ML estimates (not calculations)

At the ML-r2SCAN meta-GGA level, a single Co ↔ Y site swap in La5YCo3 (#12) (charge: 0) shows an energy cost of swapping two nearby atoms of 2.6 eV.

At the ML-r²SCAN+rVV10 level, CaZr4S8 (R-3m) shows a ΔE_f of -1.9 eV/atom.

At the ML-r2SCAN meta-GGA level, CaGaAuAl (#38) shows a predicted bandgap energy of 0.0 eV.

According to ML-r²SCAN+rVV10 with HSE06 band edges, Sn(101)/monolayer BiOI (remark: this method failed a lab check) has an electron injection barrier of -0.4 eV.

According to an ML model of a dielectric-dependent hybrid + SOC, a SrxCa1−xTiO3 (x = 0.5)/SrHfxSn1−xO3 (x = 0.25) heterostructure, (001) orientation, at the in-plane lattice constant of SrSn0.5Ti0.5O3 (remark: this method failed a lab check) has a valence-band edge of Sr0.5Ca0.5TiO3 above that of SrHf0.25Sn0.75O3 of 0.9 eV.

At the ML-r²SCAN+rVV10 with HSE06 band edges level, tetragonal LaCuOSe(101) with a monoclinic Ta2Te3(20-1) overlayer, coincidence cell 2 (remark: this method failed a lab check) shows an electron injection barrier of 2.2 eV.

According to ML-r²SCAN+rVV10, the (100) surface of SrV2O6 (Pbcn) has a surface energy σ of 1.0 J m-2.

According to ML-r2SCAN meta-GGA, HfBi2 (#139) has an electron-phonon resistivity at 300 K of 30 uOhm cm.

According to ML-r²SCAN+rVV10, TaS2/monolayer ZrS2 has an unrelaxed work of separation W_sep of 0.3 J m-2.

At the ML-HSE06 hybrid DFT level, Ca5Al6O14 (Cc) shows a predicted bandgap energy of 5.4 eV.

At the ML-r²SCAN+rVV10 level, Li(110) on TiO2(100) (rutile structure) (remark: this method failed a lab check) shows an ideal work of separation (W_sep) of 1.8 J m-2.

At the ML-GGA-PBEsol level, Vac_Zn[0] in TiPtZn (#62) (in the zinc-rich limit) shows a formation enthalpy of 1.6 eV.